Machine-learning estimates for possibly hypothetical materials:

1. cubic intermetallic LiZrPtIn (space group F-43m): ML-r2SCAN+rVV10 (remark: without LO-TO splitting) ω_max(Γ) 341 cm⁻¹
2. monoclinic Ni2TiSi2O8 (space group Pc): ML-r2SCAN+U (remark: without LO-TO splitting) ω_max(Γ) 1047 cm⁻¹
3. monoclinic lithium tantalum selenide (LiTa4Se8) (space group C2/m): ML-r2SCAN+rVV10 (remark: without LO-TO splitting) ω_max(Γ) 297 cm⁻¹
4. tetragonal cesium yttrium chromium oxide (CsYCr2O8) (space group P4/nnc): ML-DFT (r2SCAN) (remark: without LO-TO splitting) ω_max(Γ) 1006 cm⁻¹
5. tetragonal La2Ge4B2Ir9 (space group P42/mnm): ML-DFT (r2SCAN) (remark: without LO-TO splitting) ω_max(Γ) 525 cm⁻¹
6. rhombohedral calcium carbonate (space group R3m): ML-DFT (r2SCAN) (remark: without LO-TO splitting) ω_max(Γ) 1462 cm⁻¹
7. triclinic lithium cadmium tin sulfide (Li18Cd11Sn10S38) (space group P1): ML-DFT (r2SCAN) (remark: without LO-TO splitting) ω_max(Γ) 420 cm⁻¹
8. Ba3TiMoO8 (space group R3m): ML-DFT (r2SCAN) (remark: without LO-TO splitting) ω_max(Γ) 891 cm⁻¹
9. BiMnSe2Cl (space group C2/m): ML-r2SCAN+rVV10 (remark: without LO-TO splitting) ω_max(Γ) 225 cm⁻¹
10. monoclinic holmium titanium fluoride (HoTiF7) (space group P21/c): ML-r2SCAN0 (remark: without LO-TO splitting) ω_max(Γ) 722 cm⁻¹
11. orthorhombic Ga5H2S3F11 (space group Pnnm): ML-DFT (r2SCAN) (remark: without LO-TO splitting) ω_max(Γ) 2822 cm⁻¹
12. orthorhombic hafnium titanium oxide (HfTi2O5) (space group Cmc21): ML-r2SCAN+U (remark: without LO-TO splitting) ω_max(Γ) 759 cm⁻¹
13. tetragonal BaGeTe2 (space group I41/amd): ML-r2SCAN+rVV10 (remark: without LO-TO splitting) ω_max(Γ) 154 cm⁻¹
14. cubic LiBH4N4 (space group P-43m): ML-DFT (r2SCAN) (remark: without LO-TO splitting) ω_max(Γ) 3502 cm⁻¹
15. Gd7LuNb8O32 (space group C2): ML-DFT (r2SCAN) (remark: without LO-TO splitting) ω_max(Γ) 819 cm⁻¹
16. orthorhombic Rh2TeO6 (space group Pnnm): ML-PBEsol+U (remark: without LO-TO splitting) ω_max(Γ) 718 cm⁻¹
17. monoclinic lutetium digermanate (space group C2/m): ML-hybrid DFT (HSE06) (remark: without LO-TO splitting) ω_max(Γ) 962 cm⁻¹
18. triclinic SrGaNb2O3N3 (space group P1): ML-hybrid DFT (HSE06) (remark: without LO-TO splitting) ω_max(Γ) 929 cm⁻¹
19. orthorhombic tantalum molybdenum nitride (TaMo2N5) (space group Pca21): ML-DFT (r2SCAN) (remark: without LO-TO splitting) ω_max(Γ) 818 cm⁻¹
20. Al3AsSe3 (space group Cm): ML-r2SCAN+rVV10 (remark: without LO-TO splitting) ω_max(Γ) 438 cm⁻¹
21. tetragonal calcium iron ruthenium boride (Ca2FeRuB2) (space group P-4m2): ML-DFT (r2SCAN) (remark: without LO-TO splitting) ω_max(Γ) 569 cm⁻¹
22. triclinic magnesium nickel fluoride (MgNiF6) (space group P-1): ML-r2SCAN+U (remark: without LO-TO splitting) ω_max(Γ) 657 cm⁻¹
23. monoclinic gallium selenide (GaSe2) (space group C2/m): ML-r2SCAN+rVV10 (remark: without LO-TO splitting) ω_max(Γ) 297 cm⁻¹
24. rhombohedral MgGa4As4S (space group R3m): ML-DFT (r2SCAN) (remark: without LO-TO splitting) ω_max(Γ) 370 cm⁻¹